Estimates for ideal, clean interfaces

- hexagonal La(0001)/Mo₃Si(110): estimated r²SCAN+rVV10 W_sep 3.28 J/m2
- NbGa₃(101)/PtSi(011): estimated r²SCAN+rVV10 W_sep 2.5 J/m2
- Imm2 Cu2GeTe3(010) on Pnma GeS(100): estimated r²SCAN+rVV10 (remark: this method failed a lab check: work of separation) W_sep 0.33 J/m2
- monoclinic MoO₂(100)/TlBr(110): estimated r²SCAN+rVV10 (remark: this method failed a lab check: work of separation) W_sep 0.69 J/m2